Approximate values: calculated results with some random noise added.

For the energy of segregation to the interface from within Si0.5Ge0.5 of substitutional Pb on Ge or Si sites at the Si0.5Ge0.5/Si(111) interface (1.95 x 10^14 cm^-2) (remark: the alloy is an ordered stand-in), approximate r2SCAN yields -0.08 eV.
Approximate r2SCAN | interfacial In occupying Al or Ga lattice sites in the AlAs/GaAs(001) heterostructure (1.56 x 10^14 cm^-2) | energy of segregation to the interface from within AlAs | about 0.0 eV
The interface segregation energy E_seg with respect to bulk Ge that approximate r2SCAN assigns to an interfacial Te_Ge or Te_Si defect in the Ge/Si(110) heterostructure (0.8 x 10^14 cm^-2) is about -0.02 eV.
The approximate r2SCAN prediction for the interface segregation energy E_seg with respect to bulk Si of Zn in place of Ge or Si at the interface of Ge on Si(110) (0.8×10¹⁴ per cm²) is about -0.84 eV.
Next is F as an interstitial at the interface of Al0.25Ga0.75As on GaAs(001) (1.56×10¹⁴ per cm²), where approximate r2SCAN puts the energy of segregation to the interface from within Al0.25Ga0.75As at 0.0 eV.
Approximate HSE06 predicts the interface segregation energy E_seg with respect to bulk Si for interstitial copper at the interface of germanium grown on (110)-oriented silicon (1.59 x 10^14 cm^-2) (remark: another sort of site lies lower) to be about 0.0 eV.
The approximate HSE06 result for the energy of segregation to the interface from within GaN of interfacial Sc occupying Ga or In lattice sites in the In0.25Ga0.75N/GaN(0001) heterostructure (2.85 x 10^14 cm^-2) (remark: a nearly equal site gives another shift) is about 0.0 eV.
According to approximate r2SCAN, the interface segregation energy E_seg with respect to bulk Si for the Cl interstitial at the interface between Si0.5Ge0.5 and the Si(111) substrate (1.95 x 10^14 cm^-2) (remark: the alloy is an ordered stand-in) equals about -0.3 eV.
In this work, the interface segregation energy E_seg with respect to bulk Si for interstitial fluorine at the interface of germanium grown on (110)-oriented silicon (1.59 x 10^14 cm^-2) at the approximate HSE06 level is 0.0 eV.
In approximate HSE06, the interface segregation energy E_seg with respect to bulk Ge associated with interstitial chlorine at the interface of germanium grown on (111)-oriented silicon (1.95 x 10^14 cm^-2) (remark: another sort of site lies lower) is about 0.03 eV.
We consider substitutional Zn on Ge or Si sites at the Si0.75Ge0.25/Si(001) interface (1.69 x 10^14 cm^-2) (remark: the alloy is an ordered stand-in), for which the approximate r2SCAN energy of segregation to the interface from within Si0.75Ge0.25 is 0.01 eV.
At the approximate r2SCAN level, the interface segregation energy E_seg with respect to bulk Si for the F interstitial at the interface between Si0.75Ge0.25 and the Si(001) substrate (0.84 x 10^14 cm^-2) (remark: the alloy is an ordered stand-in) is -0.09 eV.
For substitutional C on Ge or Si sites at the Si0.5Ge0.5/Ge(001) interface (0.78 x 10^14 cm^-2) (remark: the alloy is an ordered stand-in), we find the approximate r2SCAN interface segregation energy E_seg with respect to bulk Ge to be -0.2 eV.
For H as an interstitial at the interface of Al0.25Ga0.75N on GaN(0001) (2.85×10¹⁴ per cm²), the energy of segregation to the interface from within GaN expected from approximate r2SCAN is about 0.02 eV.
Here the interface segregation energy E_seg with respect to bulk Si for substitutional Mg on Ge or Si sites at the Si0.5Ge0.5/Si(111) interface (1.95 x 10^14 cm^-2) (remark: the alloy is an ordered stand-in) is given by approximate HSE06 as about -0.60 eV.
The energy of segregation to the interface from within GaSb that approximate r2SCAN assigns to P substituting for Sb at the InAs/GaSb(001) heterointerface (1.33 x 10^14 cm^-2) is -0.11 eV.
Entry for Zn in place of Ge or Si at the interface of Ge on Si(001) (0.84×10¹⁴ per cm²): approximate r2SCAN interface segregation energy E_seg with respect to bulk Si = -0.89 eV.
